Approximate values: calculated results with some random noise added.

For diffusion of interstitial Ti in ZrO₂ (P2₁/c, No. 14, monoclinic, doubly positive) (remark: If the spin changes on the way, to 2 unpaired electrons, the barrier in HSE06 could be as low as 2.35 eV), approximate r2SCAN meta-GGA gives the barrier to migration in the [1 0 1] direction as about 2.81 eV.
Our approximate HSE06 hybrid DFT estimate of the 3D migration energy barrier Em for diffusion of interstitial vanadium in Y₂O₃ (Ia-3, No. 206, bixbyite, doubly positive, unpaired electrons: 3) is 1.7 eV.
With the approximate HSE06 hybrid DFT functional, the barrier to migration in the [0 0 1] direction for diffusion of interstitial Fe in ZrSiO₄ (I4₁/amd, No. 141, zircon-type, net charge 0, unpaired electrons: 2) works out to about 0.33 eV.
Evaluating the 2D migration barrier in the (0 0 1) plane for diffusion of interstitial Be in AlN (P6₃mc, No. 186, wurtzite, doubly positive) (remark: The lowest form's or the saddle's largest moves, in the smaller cell and then in HSE06, add up to over 0.8 Å, so HSE06's value is less sure) with approximate HSE06 hybrid DFT gives about 1.8 eV.
The table lists the approximate HSE06 hybrid DFT 3D migration energy barrier Em for diffusion of interstitial Au in Y₃Al₅O₁₂ (Ia-3d, No. 230, garnet, singly negative) (remark: r2SCAN's barrier changed by +0.37 eV from the smaller supercell to the larger, so it may not be converged in the cell's size; In r2SCAN a form with the displaced host atom further from the guest, or the host further rearranged, lies up to 0.9 eV below the lowest compact form) as 1.42 eV.
